Calculated results with some random noise added

approximate HSE06 predicts that a complex of an O-site vacancy and Hf-site Al in ferroelectric orthorhombic hafnium dioxide has a binding energy (positive if they attract) (Al_Hf(-1) + v_O(0) → Al_Hf–v_O(-1)) of 0.44 eV.